At the ML-r2SCAN level, Y₂Sc₄Ag₄S₃O₈ (Cc, #9) shows a hole DOS effective mass of 2.08 mₑ.
According to ML-r2SCAN, NaAl₇HN₅O₄ (C2/m, #12) has a hole DOS effective mass of 4.2 mₑ.
At the ML-r2SCAN+rVV10 level, NaCrGeSe₃ (P2₁/m, #11) shows a hole DOS effective mass of 1.58 mₑ.
At the ML-r2SCAN+rVV10 level, AlSi₈C₈N (P3m1, #156) shows a hole DOS effective mass of 2.13 mₑ.
At the ML-r2SCAN level, Y₄Sc₂Cd₆O₁₅ (P4mm, #99) shows a hole DOS effective mass of 3.23 mₑ.
According to ML-r2SCAN+U, Mg₃WFeO₆ (C2/c, #15) has a hole DOS effective mass of 8.2 mₑ.
According to ML-r2SCAN+U, GaTiBr5 (Immm) has a hole DOS effective mass of 1.64 mₑ.
At the ML-r2SCAN+rVV10 level, Sr₄Sb₂Se (Cmce, #64) shows a hole DOS effective mass of 1.00 mₑ.
According to ML-r2SCAN, KNa₃Pr₃NdO₈ (P1̄, #2) has a hole DOS effective mass of 7.1 mₑ.
According to ML-r2SCAN, Sc₄N₂Se₃ (C2/m, #12) has a hole DOS effective mass of 0.78 mₑ.
According to ML-r2SCAN+U, Pb₂O₄F (Cc, #9) has a hole DOS effective mass of 7.3 mₑ.
At the ML-r2SCAN+U level, Tb₆Co₃Ge₄Te₆S₆O₄₈ (P2₁/m, #11) shows a hole DOS effective mass of 7.4 mₑ.
At the ML-r2SCAN level, Ag₂Mg(CO₃)₂ (R3̄, #148) shows a hole DOS effective mass of 16.3 mₑ.
According to ML-r2SCAN, SrCa3EuB3O10 (I-43m) has a hole DOS effective mass of 5.7 mₑ.
According to ML-r2SCAN, LaYbO3 (Pnma) has a hole DOS effective mass of 3.68 mₑ.
At the ML-r2SCAN+rVV10 level, MgIn₂TeSe₆ (C2/c, #15) shows a hole DOS effective mass of 2.20 mₑ.
At the ML-r2SCAN level, Ga₆UO₁₂ (R3̄, #148) shows a hole DOS effective mass of 10.6 mₑ.
According to ML-r2SCAN+rVV10, Tl₄Y₃CeS₈ (R3̄m, #166) has a hole DOS effective mass of 17.1 mₑ.
According to ML-r2SCAN+U, Ca₆OF₁₁ (P1, #1) has a hole DOS effective mass of 18.5 mₑ.
At the ML-r2SCAN+U+rVV10 level, KSrUBr₆ (P3̄1c, #163) shows a hole DOS effective mass of 25.7 mₑ.
According to ML-r2SCAN+rVV10, C₂H₂KN₉ (P2₁/c, #14) has a hole DOS effective mass of 13.1 mₑ.
At the ML-r2SCAN+U level, K₂TiF₅ (Pnma, #62) shows a hole DOS effective mass of 22.8 mₑ.
According to ML-r2SCAN+rVV10, Ca₆Bi₃As (P2₁/c, #14) has a hole DOS effective mass of 1.31 mₑ.
At the ML-r2SCAN+U level, RbCoHP₃O₁₀ (C2/c, #15) shows a hole DOS effective mass of 8.6 mₑ.